Machine-learning estimates, not calculations

| crystal | symmetry | case | theory | remark | result |
|---|---|---|---|---|---|
| BeO | P63mc | W_Be–V_Be complex [-1], wurtzite | estimated r2SCAN | - | energy barrier for diffusion (excluding formation) 2.75 eV |
| anatase TiO2 | - | Si replacing an O atom next to an Y_Ti substitution | surrogate HSE06 | shallow levels aren't counted | E_C − ε(-1/-2) 0.31 eV |
| sapphire (Al2O3) | - | nearest-neighbor pair of K substituting for Al and Be in place of one Al atom | surrogate HSE06 | shallow levels aren't counted | transition level above valence band (+1/0) 1.19 eV |
| GaN | P63mc | migration of interstitial ruthenium, wurtzite, charge +4 | ML-estimated HSE06 | - | long-range migration barrier 2.27 eV |